A machine-learned model estimated all of the following values to approximate the stated functional; they are not calculations or measurements. Some random noise has been added.

Method: estimated r2SCAN; property: separation energy per unit area (after relaxation, impurity kept on the side that minimizes the energy); structure: the Sn(100)/α-cristobalite-type SiO2(111) junction incorporating 1.2e15 F atoms per square centimetre (remark: not checked against measurements); value: 0.3 J/m2.
For a pair of adjacent defects in Ge (Fd-3m) comprising a single Nb interstitial and one Ag atom in place of a host Ge atom, the pair binding energy (neutral charge states, negative if unbound) at the estimated HSE06 level of theory is 2.1 eV.
Within estimated r2SCAN, the segregation energy (final minus initial energy as the dopant leaves the semiconductor interior for the best interface site) for In at a site normally held by Ge at the Ge(111) face beneath a layer of NiSi2 (fluorite type) (remark: an idealized interface) comes to -0.89 eV.
Density functional theory with estimated r2SCAN puts the dopant segregation energy (positive if the dopant prefers the semiconductor interior to every interface site) for substitutional Sb at the interface of Cu on Ge(110) (remark: an idealized interface) at about -1.2 eV.
Checked the estimated HSE06 total vacancy-dopant binding energy for the SnAs2V complex in silicon (remark: all defects neutral) and got 4.4 eV.
The table lists the estimated HSE06 defect-defect binding energy for a single Mn atom replacing Y next to one Cl atom in an interstitial position in Y2O3 (Ia-3) (remark: all defects neutral) as about 1.8 eV.
With the estimated r2SCAN functional, the relaxed adhesion energy (work per area to split the interface, minimized over which surface keeps the impurity) for a film of Cr(110) on matlockite-type LaOBr(001) with a sheet density of 6.8e14 O atoms per cm² at the interface (remark: not checked against measurements) works out to 0.1 J/m2.
For a layer of Ag(001) on a substrate of HfC(001) (rock salt structure) with 2.8e14 atoms/cm² of B sandwiched between them (remark: not checked against measurements), estimated r2SCAN gives the relaxed work of separation (impurity left on the energetically preferred surface) as about 1.6 J/m2.
Estimated HSE06 predicts the pair binding energy (energy of the isolated neutral defects minus that of the neutral pair) for the nearest-neighbour configuration of one Cr atom in place of a host B atom and interstitial Cl in BN (F-43m) to be 1.5 eV.
Applied to the Ti-on-W substitution as a nearest neighbour of a single Cl atom replacing Se in bulk 2H-WSe2, estimated HSE06 gives the neutral-pair binding energy as 1.8 eV.
Property: relaxed adhesion energy (work per area to split the interface, minimized over which surface keeps the impurity); system: an overlayer of In(101) on rock salt-type VC(110) with 0.81 ML of Cl at the buried interface (remark: this method has passed no lab check, and failed one on pairs that react); estimated r2SCAN+rVV10 value: 0.8 J/m².
Here the segregation energy (best interface site versus semiconductor bulk, negative values favour pile-up) for one Be atom in place of a host Si atom at the junction of GdSi and SiGe(001) (remark: an idealized interface) is given by estimated r2SCAN as -1.7 eV.
The predicted interface segregation energy (referenced to the dopant inside the semiconductor, negative if the best interface site attracts it) for the C_i defect at the interface of Si(001) with an overlayer of amorphous Al0.6Ti0.4O1.7 (remark: an idealized interface; a learned potential made the glass), using estimated r2SCAN, is -1.4 eV.
